# Machine-learning estimates for materials that may not exist

(10-12)-oriented hexagonal NbV4Pt2WC5 surface [P6_3/mmc] | ML-DFT-r2SCAN | adsorption energy of H by r2SCAN -0.93 eV
RhZn [C2/m], Rh and Zn on each other's sites, charge: 0 | ML-DFT-r2SCAN | energy to exchange two nearby atoms 0.68 eV